Estimates, from a fitted model

For each compound: ML-estimated work function [eV]; ML-estimated volume per atom [Å³ per atom]; ML-estimated formation enthalpy [eV atom⁻¹]; ML-estimated hardness [GPa]; ML-estimated θ_D [K]
K0.8Li0.2B5.67: 3.16 10.48 -0.17 23 865
SrTmFe6Be13: 3.55 11.04 -0.15 11 575
Eu3 Ga1 Pt12 Sn1: 4.33 18.17 -0.72 4.7 226
BaP3: 3.53 24.8 -0.79 4.1 267
Hg1 In2 Si2 W2: 4.43 18.16 -0.03 5.0 275
AlInSb2 (F-43m): 4.68 31.2 -0.21 3.3 242
PdS1.7Se0.3: 4.99 19.62 -0.27 2.9 234
La0.64Sr0.36B6: 2.56 10.22 -0.48 29 810
Sc0.3Ce0.7B6.2: 2.78 9.71 -0.53 30 730
As1 Se2: 4.95 26.0 -0.11 0.60 166
P1 V3: 4.04 12.65 -0.70 12 546
ZrC0.7N0.3: 3.32 12.76 -1.38 27 690